junction between β-AlGaO3 and β-Al1.5Ga0.5O3, strained to β-Al0.75In0.5Ga0.75O3 (001) by an ML model of a dielectric-dependent hybrid + SOC (remark: this method failed a lab check) => hole barrier from the first layer into the second 0.19 eV
β-Al0.75In0.25GaO3/β-Al0.25In0.5Ga1.25O3 on β-Al1.25In0.5Ga0.25O3(−201) by an ML model of a dielectric-dependent hybrid + SOC (remark: this method failed a lab check) => hole barrier from the first layer into the second -0.31 eV
β-Al1.25In0.5Ga0.25O3/β-Al0.75Ga1.25O3 on β-Al0.25Ga1.75O3(010) by an ML model of a dielectric-dependent hybrid + SOC (remark: this method failed a lab check) => hole barrier from the first layer into the second -0.15 eV
SrZr0.5Ti0.5O3/SrHfO3 on KTaO3(001) by an ML model of a dielectric-dependent hybrid + SOC (remark: this method failed a lab check) => hole barrier from the first layer into the second 0.28 eV
junction between β-Ga1.5In0.5O3 and β-AlIn0.5Ga0.5O3, strained to β-Ga2O3 (010) by an ML model of a dielectric-dependent hybrid + SOC (remark: this method failed a lab check) => hole barrier from the first layer into the second 0.09 eV
β-AlGaO3/β-Al0.5In0.25Ga1.25O3 on β-Al0.75Ga1.25O3(−201) by an ML model of a dielectric-dependent hybrid + SOC (remark: this method failed a lab check) => hole barrier from the first layer into the second -0.41 eV
junction between β-Al0.75In0.25GaO3 and β-Al1.5In0.5O3, strained to β-Al0.75Ga1.25O3 (−201) by an ML model of a dielectric-dependent hybrid + SOC (remark: this method failed a lab check) => hole barrier from the first layer into the second 0.08 eV
β-AlGaO3/β-Al1.5Ga0.5O3 on β-Ga2O3(010) by an ML model of a dielectric-dependent hybrid + SOC (remark: this method failed a lab check) => hole barrier from the first layer into the second 0.13 eV
junction between PbSnO3 and Ba0.5Sr0.5ZrO3, strained to K0.5Na0.5TaO3 (001) by an ML model of a dielectric-dependent hybrid + SOC (remark: this method failed a lab check) => hole barrier from the first layer into the second 0.87 eV
junction between β-Al1.25Ga0.75O3 and β-In0.25Ga1.75O3, strained to β-Al0.75In0.25GaO3 (010) by an ML model of a dielectric-dependent hybrid + SOC (remark: this method failed a lab check) => hole barrier from the first layer into the second -0.04 eV
junction between La0.5Y0.5GaO3 and NaSbO3, strained to YInO3 (001) by an ML model of a dielectric-dependent hybrid + SOC (remark: this method failed a lab check) => hole barrier from the first layer into the second 0.45 eV
junction between La0.5Bi0.5Al0.25Sc0.75O3 and La0.5Bi0.5ScO3, strained to SrTiO3 (001) by an ML model of a dielectric-dependent hybrid + SOC (remark: this method failed a lab check) => hole barrier from the first layer into the second -0.01 eV
junction between NaSbO3 and PbZr0.5Ge0.5O3, strained to AgNbO3 (001) by an ML model of a dielectric-dependent hybrid + SOC (remark: this method failed a lab check) => hole barrier from the first layer into the second -1.56 eV
junction between SrSn0.5Ti0.5O3 and La0.5Bi0.5GaO3, strained to PbTiO3 (001) by an ML model of a dielectric-dependent hybrid + SOC (remark: this method failed a lab check) => hole barrier from the first layer into the second -0.96 eV
junction between NaSbO3 and LaGaO3, strained to GdScO3 (001) by an ML model of a dielectric-dependent hybrid + SOC (remark: this method failed a lab check) => hole barrier from the first layer into the second -0.62 eV
junction between AgTa0.25Sb0.75O3 and BiGa0.25Sc0.75O3, strained to BaHf0.75Ti0.25O3 (001) by an ML model of a dielectric-dependent hybrid + SOC (remark: this method failed a lab check) => hole barrier from the first layer into the second -0.25 eV
junction between YScO3 and Ba0.5Sr0.5TiO3, strained to AgTa0.5Nb0.5O3 (001) by an ML model of a dielectric-dependent hybrid + SOC (remark: this method failed a lab check) => hole barrier from the first layer into the second -0.30 eV
junction between LaScO3 and LaGa0.5In0.5O3, strained to KTa0.75Sb0.25O3 (001) by an ML model of a dielectric-dependent hybrid + SOC (remark: this method failed a lab check) => hole barrier from the first layer into the second 0.03 eV
junction between β-Al0.5Ga1.5O3 and β-In0.5Ga1.5O3, strained to β-Ga2O3 (001) by an ML model of a dielectric-dependent hybrid + SOC (remark: this method failed a lab check) => hole barrier from the first layer into the second -0.10 eV
junction between CaSnO3 and SrHfO3, strained to SrHfO3 (001) by an ML model of a dielectric-dependent hybrid + SOC (remark: this method failed a lab check) => hole barrier from the first layer into the second -0.18 eV
Ca0.5Pb0.5GeO3/K0.5Ag0.5SbO3 on SrTiO3(001) by an ML model of a dielectric-dependent hybrid + SOC (remark: this method failed a lab check) => hole barrier from the first layer into the second 0.46 eV
β-In0.5Ga1.5O3/β-Al0.5In0.5GaO3 on β-Ga2O3(010) by an ML model of a dielectric-dependent hybrid + SOC (remark: this method failed a lab check) => hole barrier from the first layer into the second -0.17 eV
junction between β-AlGaO3 and β-AlIn0.25Ga0.75O3, strained to β-Al1.25In0.5Ga0.25O3 (−201) by an ML model of a dielectric-dependent hybrid + SOC (remark: this method failed a lab check) => hole barrier from the first layer into the second -0.10 eV
junction between β-Al0.75Ga1.25O3 and β-Al1.5Ga0.5O3, strained to β-Ga2O3 (−201) by an ML model of a dielectric-dependent hybrid + SOC (remark: this method failed a lab check) => hole barrier from the first layer into the second 0.25 eV
junction between PbSnO3 and LaGaO3, strained to Ba0.5Ca0.5Zr0.25Hf0.75O3 (001) by an ML model of a dielectric-dependent hybrid + SOC (remark: this method failed a lab check) => hole barrier from the first layer into the second 0.46 eV
junction between BiAlO3 and PbZr0.25Ti0.75O3, strained to KNbO3 (001) by an ML model of a dielectric-dependent hybrid + SOC (remark: this method failed a lab check) => hole barrier from the first layer into the second -0.42 eV
junction between β-Al1.5In0.5O3 and β-Al0.5Ga1.5O3, strained to β-In2O3 (001) by an ML model of a dielectric-dependent hybrid + SOC (remark: this method failed a lab check) => hole barrier from the first layer into the second -0.34 eV
junction between BiAl0.75Sc0.25O3 and LaAlO3, strained to Na0.5Ag0.5Ta0.5Nb0.5O3 (001) by an ML model of a dielectric-dependent hybrid + SOC (remark: this method failed a lab check) => hole barrier from the first layer into the second 0.75 eV
junction between KTa0.5Sb0.5O3 and KTaO3, strained to BaSnO3 (001) by an ML model of a dielectric-dependent hybrid + SOC (remark: this method failed a lab check) => hole barrier from the first layer into the second -0.27 eV
junction between SrHf0.75Ti0.25O3 and KTa0.25Nb0.75O3, strained to AgTa0.75Nb0.25O3 (001) by an ML model of a dielectric-dependent hybrid + SOC (remark: this method failed a lab check) => hole barrier from the first layer into the second -0.17 eV
junction between AgNbO3 and Ba0.5Ca0.5SnO3, strained to KTaO3 (001) by an ML model of a dielectric-dependent hybrid + SOC (remark: this method failed a lab check) => hole barrier from the first layer into the second 1.41 eV
Ba0.5Ca0.5Zr0.75Ge0.25O3/AlScO3 on LaGaO3(001) by an ML model of a dielectric-dependent hybrid + SOC (remark: this method failed a lab check) => hole barrier from the first layer into the second -0.29 eV